# Neural-network predictions for possibly hypothetical materials

orthorhombic Sb₄Sc₃Y (#65), (061) surface plane | ML-r2SCAN+rVV10 | work function 4.23 eV
a-Hf₀.₈₅Zr₀.₁₅O₂ | ML-r2SCAN+rVV10 (remark: a learned potential made the glass) | elastic modulus (E) 150 GPa
monoclinic LaNbO₆Ti (#5) | ML-HSE06 | ion-clamped dielectric constant 4.33
cubic NaBr(100) on a 4H SiC(0001)A substrate | ML-r2SCAN+rVV10 (remark: this method failed a lab check) | work of separation per unit area 0.80 J m⁻²